# Estimates from a network trained on simulations for real and hypothetical materials (not simulated directly)

ML-r²SCAN predicts that glassy In<sub>0.68</sub>Ga<sub>0.2</sub>Mg<sub>0.12</sub>O<sub>1.44</sub> (remark: a learned potential made the glass) has an ε<sub>s</sub> of 15.